Machine-learning estimates, not calculations

At the surrogate r2SCAN+rVV10 level, a film of Pm-3m TmTl(111) on Pa-3 PdSb$_2$(111) shows an interfacial work of separation of 2.7 J/m².
At the surrogate r2SCAN+rVV10 level, a film of P2$_1$/m Ir$_4$Si$_5$(001) on I4$_1$/amd Sn(100) shows an interfacial work of separation of 2 J/m².
According to surrogate r2SCAN+rVV10, a film of P6$_3$/mmc Hf(0001) on P6$_3$/mmc AgAlO$_2$(10-10) (remark: this method failed a lab check: work of separation) has an interfacial work of separation of 3.6 J/m².
At the surrogate r2SCAN+rVV10 level, a film of P6$_3$/mcm Sc$_5$Ge$_3$(10-10) on Fm-3m Co$_2$FeAl(110) shows an interfacial work of separation of 3.5 J/m².
At the surrogate r2SCAN+rVV10 level, P6/mmm LaCu2(10-10) on P212121 Ag2GeO3(010) (remark: this method failed a lab check: work of separation) shows an interfacial work of separation of 3.4 J/m².
According to surrogate r2SCAN+rVV10, a film of Pnma HfSi(110) on P-6m2 MoP(10-10) has an interfacial work of separation of 2.5 J/m².
At the surrogate r2SCAN+rVV10 level, a film of Pm-3m UO$_3$(100) on F-43m InAs(110) shows an interfacial work of separation of 0.6 J/m².
According to surrogate r2SCAN+rVV10, a film of Pm-3n Mo$_3$Ga(110) on P4/nmm ZrS(001) has an interfacial work of separation of 2.2 J/m².